Surrogate-model predictions for materials that may not exist (not first-principles results).

| Compound | Space group | Functional | B/G |
|---|---|---|---|
| Ti1 V1 W2 | F-43m | ML-DFT (r2SCAN) | 2.64 |
| LaMgIn6W | Cmc21 | ML-DFT (r2SCAN) | 2.06 |
| MgZrGe2 | P4/mmm | ML-DFT (r2SCAN) | 2.77 |
| LaNiZn11 | C2/m | ML-DFT (r2SCAN) | 2.01 |
| Ba9Al4Fe9Si10 | P-62m | ML-DFT (r2SCAN) | 1.79 |
| Au3 Sc2 | P-31c | ML-DFT (r2SCAN) | 3.29 |
| Mg6 Zn5 | C2/m | ML-DFT (r2SCAN) | 1.93 |
| Ga3 Pt1 Ru2 Sc3 | P-62m | ML-DFT (r2SCAN) | 4.24 |
| Zr5SiMoC2Se | Imm2 | ML-DFT (r2SCAN) | 1.74 |
| Li1 Rb2 S4 V1 | Fddd | ML-DFT (r2SCAN) | 2.17 |
| Sc4 Se1 Y2 | R-3m | ML-DFT (r2SCAN) | 1.70 |
| Al4 Ir5 Sn1 | I-4m2 | ML-DFT (r2SCAN) | 2.16 |
| Bi1 Cs3 I9 La1 | Cmcm | ML-r2SCAN+rVV10 | 2.09 |
| B1 Cr1 Rh3 | Pm-3m | ML-DFT (r2SCAN) | 2.20 |
| Lu1 Pd8 Sc2 Si3 Te1 | Amm2 | ML-DFT (r2SCAN) | 2.89 |
| Sr4In9Ni8Sn3 | I-4m2 | ML-DFT (r2SCAN) | 2.31 |